Estimates for ideal, clean interfaces

Compound  Theory  Remark  Work of separation per unit area [J m-2]
TiSi(110) deposited on ferroelectric orthorhombic ZrO₂(100)  surrogate r²SCAN+rVV10  this method failed a lab check: work of separation  1.4
P-3m1 SiTe2(10-10) on Fd-3m Si(111)  surrogate r²SCAN+rVV10  this method failed a lab check: work of separation  1.8